Surrogate-model predictions

ML-r²SCAN+rVV10 run on R32 Ni3Se2(01-12) on Fd-3m MgSc2S4(110) (remark: this method failed a lab check: work of separation) finished: work of separation W_sep = 1.03 J/m2
ML-r²SCAN+rVV10 run on P63/mcm Y5Ge3(10-10) on P-3m1 SrMg2Sb2(0001) (remark: this method failed a lab check: work of separation) finished: work of separation W_sep = 1.6 J/m2
ML-r²SCAN+rVV10 run on P2_1/c Ag2SiS3(10-1) on a P6_3/mmc InGaO3(0001) substrate finished: work of separation W_sep = 0.78 J/m2
ML-r²SCAN+rVV10 run on Pm-3m Ca3PN(110) on a P2_12_12_1 silver metagermanate (001) substrate finished: work of separation W_sep = 2.83 J/m2
ML-r²SCAN+rVV10 run on Fd-3m LuIr2(110) on an I4/m Zr5Te4(100) substrate finished: work of separation W_sep = 2.17 J/m2
ML-r²SCAN+rVV10 run on Pm-3m Ca3BiN(100) on a Fm-3m cadmium oxide (100) substrate finished: work of separation W_sep = 1.27 J/m2
ML-r²SCAN+rVV10 run on Pnma HfSi(210) on Pnma Sr3GeO(010) (remark: this method failed a lab check: work of separation) finished: work of separation W_sep = 1.37 J/m2
ML-r²SCAN+rVV10 run on tantalum(110) coating on calcium tungstate (112) (remark: this method failed a lab check: a work of adhesion's change between two substrates) finished: work of separation W_sep = 1.8 J/m2